Approximate values from a learned model for materials that may not exist (not first-principles results):

ML-r2SCAN+rVV10 with HSE06 band edges run on single-layer SnO supported on Zn(10-10) (remark: this method failed a lab check) finished: electron barrier = 1.8 eV
ML-r2SCAN+rVV10 run on rhombohedral Cs3K6Tl3Re12S29Se [R3, rhombohedral], temperature: 300 finished: mean lattice thermal conductivity with one isotope of each element at 300 K by the Boltzmann equation in r2SCAN = 0.3 W/(m K)
ML-DFT (r2SCAN) run on monoclinic Ta4BTe5 [C2/m, monoclinic] finished: formation energy = -0.5 eV/atom
ML-r2SCAN with HSE06 band edges run on Ga2AsP(110) with a CuSe2 overlayer (remark: this method failed a lab check) finished: electron barrier = 1.1 eV
ML-r2SCAN with HSE06 band edges run on cubic Sc2Ti2O7 [Fd-3m, cubic], Ti interstitial (Ti_{i}), in the growth regime where the defect forms most readily (remark: further charges may be stable) finished: formation energy with Fermi level in mid gap = -1.0 eV
ML-DFT (r2SCAN) run on cubic Y4IrCd [F-43m, cubic] finished: bulk modulus = 66 GPa
ML-HSE06 with spin–orbit coupling run on In0.9375Ga0.0625As/In0.625Al0.375As on In0.875Al0.125P(001) (remark: this method failed a lab check) finished: hole barrier from the first layer into the second = 0.3 eV
an ML model of a learned potential run on melt-quenched amorphous Si16.3Ta7.8Al7Ti5.9O40.3N22.7 finished: density = 4.2 g/cm³